Machine-learning estimates (not calculations).

amorphous SiO2/HfO2 with an oxide layer of 75% Sn and 25% Ba was studied in ML-r2SCAN (remark: a learned potential made the glass; this method failed a lab check; the HfO2 is largely crystalline), where its ΔV_th equals -0.442 V. Ti₅Ge₃ on Ga₂AsP (110) was studied in ML-r2SCAN, where its interfacial energy γ equals 0.44 J/m². Within ML-r2SCAN+rVV10, zircon-type CaCrO₄ (110)/cubic TiN (100) (remark: this method failed a lab check) is found to have an interfacial work of separation of 1.56 J/m². Within ML-r2SCAN, In₅AuRh₆ [#65] is found to have a bulk modulus B_0 of 178 GPa. Within ML-r2SCAN+U, Cu₂LiNaO₄ [#10] is found to have a heat of formation of -1.15 eV per atom. Within ML-r2SCAN, PtCoO₂ on diamond (001) is found to have an interfacial energy γ of 2.44 J/m². Within ML-BEEF-vdW, on RPBE's structures, the (10-1) surface of Sc3Al2Cu2GeB4 [P21/m] is found to have a BEEF-vdW-computed energy of adsorption for OH of -1.78 eV. Gd₃CuFe₂As₃O₁₂ [#167] was studied in ML-r2SCAN+U (remark: without LO-TO splitting), where its highest phonon wavenumber at q = 0 (without LO–TO splitting) equals 792 cm⁻¹. Ba2As [I4/mmm] was studied in ML-r2SCAN+rVV10, where its bulk modulus B_0 equals 28.0 GPa. the interface between amorphous Al₀.₈Sc₀.₂O₁.₅ and AlGaAs₂ was studied in ML-r2SCAN with hybrid band edges (remark: a learned potential made the glass; this method failed a lab check), where its conduction-band edge of Al₀.₈Sc₀.₂O₁.₅ above that of AlGaAs₂ equals 1.56 eV. FeBe₃₁O₃₂ [#42] (temp. 300 K) was studied in ML-r2SCAN, where its κ_L (isotopically pure) equals 55 W m⁻¹ K⁻¹. Fd-3m Ge(110) on C2/c Ta2O5(110) was studied in ML-r2SCAN+rVV10 with HSE06 band edges, where its valence-band edge of Ge above that of Ta₂O₅ equals 3.61 eV. Within ML-r2SCAN, Zn₂SrP₂ [#139] is found to have a static relative permittivity of 27.2. Within ML-r2SCAN+rVV10 with HSE06 band edges, cubic Bi₄Si₃O₁₂ (110) contacted by trigonal Sb₂Te (0001) (remark: this method failed a lab check) is found to have an E_c − E_F at the interface of 1.84 eV. Within ML-r2SCAN+U, W₂IrSr₄LiO₁₂ [#123] is found to have an ion-clamped dielectric constant of 5.36. Within ML-r2SCAN, V₃Ir deposited on amorphous Al₂O₃ (remark: a learned potential made the glass; this method failed a lab check) is found to have an effective metal work function of 4.11 eV. Within ML-r2SCAN with HSE06's shift, a-ZrBaON (29.6 at.% Zr, 8.8 at.% Ba, 48.6 at.% O and 12.9 at.% N) (remark: a learned potential made the glass; this method failed a lab check) is found to have an estimated optical band gap (Tauc) of 3.62 eV. Migration of the Ca vacancy in Bi₃AlCa₄O₁₁ [#185] (ion charge: 2, path: the easiest) was studied in ML-r2SCAN on a learned potential's paths, where its migration energy ΔE_m equals 1.41 eV. P-3m1 Ta2C(10-10) on Pm-3n Nb3Sn(100) was studied in ML-r2SCAN+rVV10 (remark: this method failed a lab check), where its interfacial work of separation equals 5.04 J/m². Within ML-r2SCAN, the Pt₃Zr (100) surface [#221] is found to have a γ_surf of 2.23 J/m². Ta₄Si₈W₃ [#38] was studied in ML-r2SCAN, where its modulus of rigidity (G) equals 148 GPa. Within ML-r2SCAN+rVV10, bct In (001)/orthorhombic Zn₂SnO₄ (010) [spinel (110)] (remark: this method failed a lab check) is found to have an interfacial work of separation of 1.73 J/m². Hg₃Ca [#157] was studied in ML-r2SCAN+rVV10, where its modulus of rigidity (G) equals 11.1 GPa. Cd₂Zr₃Y₂O₁₁ [#12] was studied in ML-r2SCAN, where its estimated E_gap equals 3.44 eV.